Calculated results with some random noise added

compound & case & functional & remark & result \\
\hline
HfO2 & interstitial Br atoms with charge -1, polar orthorhombic & approximate r2SCAN & In r2SCAN a form with the displaced host atom further from the guest, or the host further rearranged, lies up to 0.3 eV below the lowest compact form & activation energy for migration (along [0 0 1]) 1.23 eV \\
α-Al2O3 & C on Al's site next to Ge on Al's site & approximate HSE06 & C_Al–Ge_Al(-2) has rearranged away from the named sites; the host may rearrange around C_Al–Ge_Al(-2) & pair binding energy at total charge -2 1.59 eV \\
4H-SiC & chlorine replacing a carbon atom beside beryllium in place of one silicon atom & approximate HSE06 & - & fixed-charge binding energy (q = -1) 3.33 eV \\